# Output of a DFT surrogate for real and hypothetical materials

* SrHgMnTiO6 [Pma2, No. 28]: ML-r2SCAN+U shifted to the HSE06 gap η_max of an ideal 0.5 μm thick solar cell (direct transitions only) 12 %
* Fe3TiSb2(AsO4)6 [P1, No. 1]: ML-r2SCAN+U shifted to the HSE06 gap η_max of an ideal 0.5 μm thick solar cell (direct transitions only) 7 %
* Rb2WBr2N4 [I4/mmm]: ML-r2SCAN+U+rVV10 shifted to the HSE06 gap η_max of an ideal 0.5 μm thick solar cell (direct transitions only) 9 %
* Ba3Y2(PO4)4 [C2/c, No. 15]: ML-r2SCAN shifted to the HSE06 gap with spin–orbit coupling η_max of an ideal 0.5 μm thick solar cell (direct transitions only) 0 %
* zinc manganese gallium sulfide ZnMnGa4S8 [Fmm2, No. 42]: ML-r2SCAN shifted to the HSE06 gap η_max of an ideal 0.5 μm thick solar cell (direct transitions only) 1 %
* MgAl2S2Se2 [Cm, No. 8]: ML-r2SCAN+rVV10 shifted to the HSE06 gap η_max of an ideal 0.5 μm thick solar cell (direct transitions only) 1 %
* SmOI [P4/nmm, No. 129]: ML-r2SCAN+rVV10 shifted to the HSE06 gap η_max of an ideal 0.5 μm thick solar cell (direct transitions only) 0 %
* Sr18Sn6C2N5Cl5 [C2/m, No. 12]: ML-r2SCAN+rVV10 shifted to the HSE06 gap η_max of an ideal 0.5 μm thick solar cell (direct transitions only) 15 %
* K2Zr(SeO3)2F2 [Cmce]: ML-r2SCAN shifted to the HSE06 gap η_max of an ideal 0.5 μm thick solar cell (direct transitions only) 0 %
* strontium calcium hafnium oxide SrCa3Hf4O12 [Pm, No. 6]: ML-r2SCAN shifted to the HSE06 gap η_max of an ideal 0.5 μm thick solar cell (direct transitions only) 0 %
* rubidium strontium rhodium hydride RbSrRhH6 [F-43m, No. 216]: ML-r2SCAN shifted to the HSE06 gap η_max of an ideal 0.5 μm thick solar cell (direct transitions only) 0 %
* Cd2Zn3Se3S2 [P4/nmm, No. 129]: ML-r2SCAN+rVV10 shifted to the HSE06 gap η_max of an ideal 0.5 μm thick solar cell (direct transitions only) 20 %
* Ca4V2W6Br3O17 [P21/m, No. 11]: ML-r2SCAN+U shifted to the HSE06 gap η_max of an ideal 0.5 μm thick solar cell (direct transitions only) 16 %
* CaPbCdO2Br2 [Cm, No. 8]: ML-r2SCAN shifted to the HSE06 gap η_max of an ideal 0.5 μm thick solar cell (direct transitions only) 0 %
* strontium gadolinium neptunium oxide Sr2GdNpO6 [Fm-3m, No. 225]: ML-r2SCAN shifted to the HSE06 gap η_max of an ideal 0.5 μm thick solar cell (direct transitions only) 1 %
* Mo4OF11 [P2, No. 3]: ML-r2SCAN+U shifted to the HSE06 gap η_max of an ideal 0.5 μm thick solar cell (direct transitions only) 16 %
* Sr5Pt3CO13 [P-31c, No. 163]: ML-r2SCAN shifted to the HSE06 gap η_max of an ideal 0.5 μm thick solar cell (direct transitions only) 3 %
* Cu2NiSiO5 [C2/m, No. 12]: ML-r2SCAN shifted to the HSE06 gap η_max of an ideal 0.5 μm thick solar cell (direct transitions only) 1 %
* C20H34N2MnO10 [P-1, No. 2]: ML-r2SCAN+rVV10 shifted to the HSE06 gap η_max of an ideal 0.5 μm thick solar cell (direct transitions only) 0 %
* LaCeH2Br4 [P1, No. 1]: ML-r2SCAN+rVV10 shifted to the HSE06 gap η_max of an ideal 0.5 μm thick solar cell (direct transitions only) 0 %
* NaGdTeH2 [F-43m, No. 216]: ML-r2SCAN shifted to the HSE06 gap η_max of an ideal 0.5 μm thick solar cell (direct transitions only) 10 %
* NiPo(PO4)2 [R3, No. 146]: ML-r2SCAN+U shifted to the HSE06 gap η_max of an ideal 0.5 μm thick solar cell (direct transitions only) 1 %
* calcium iridium oxide Ca2IrO4 [P3221, No. 154]: ML-r2SCAN shifted to the HSE06 gap η_max of an ideal 0.5 μm thick solar cell (direct transitions only) 28 %
* VICl2 [P212121, No. 19]: ML-r2SCAN+U+rVV10 shifted to the HSE06 gap η_max of an ideal 0.5 μm thick solar cell (direct transitions only) 20 %
* K2RuO2 [I4/mmm]: ML-r2SCAN shifted to the HSE06 gap η_max of an ideal 0.5 μm thick solar cell (direct transitions only) 8 %
* C4H10F2N2NiO2 [P21/c, No. 14]: ML-r2SCAN+rVV10 shifted to the HSE06 gap η_max of an ideal 0.5 μm thick solar cell (direct transitions only) 0 %
* LaYSe2F2 [P4mm]: ML-r2SCAN shifted to the HSE06 gap η_max of an ideal 0.5 μm thick solar cell (direct transitions only) 14 %
* potassium actinium selenide K3AcSe3 [R-3, No. 148]: ML-r2SCAN+rVV10 shifted to the HSE06 gap η_max of an ideal 0.5 μm thick solar cell (direct transitions only) 1 %
* CsRbKH3 [Pnn2]: ML-r2SCAN shifted to the HSE06 gap η_max of an ideal 0.5 μm thick solar cell (direct transitions only) 0 %
* yttrium manganese fluoride YMnF7 [P21/m, No. 11]: ML-r2SCAN+U shifted to the HSE06 gap η_max of an ideal 0.5 μm thick solar cell (direct transitions only) 0 %
* WMoSe2S2 [P-3m1]: ML-r2SCAN+rVV10 shifted to the HSE06 gap η_max of an ideal 0.5 μm thick solar cell (direct transitions only) 14 %
* Rb2Mg(MoO3)2 [Pnna, No. 52]: ML-r2SCAN shifted to the HSE06 gap η_max of an ideal 0.5 μm thick solar cell (direct transitions only) 12 %